formula & functional & remark & energy of formation ΔE$_{f}$ [eV/atom] \\
\hline
amorphous Ta80Y10Al10 oxide & ML-r2SCAN+rVV10 & a learned potential made the glass & -3.12 \\